## BaAu3GaS4 in P4/nmm, no. 129, Ga vacancy, in the growth that favours it most
ML-r2SCAN+rVV10 with HSE06 band edges results
remark: further charges may be stable
formation energy ΔE_f with the Fermi level at the center of the bandgap: 1.44 eV

## AcCrCu2Ni2Pt8 in C2/m, no. 12
ML-r2SCAN results
free-carrier plasma frequency: 2.72 eV

## NaCa3SiS3 in Pban, no. 50
ML-r2SCAN results
incompressibility: 48.2 GPa

## BiNiSe in P2_13, no. 198
ML-PBEsol + spin-orbit coupling results
electron-phonon resistivity at 300 K: 42.8 micro-ohm cm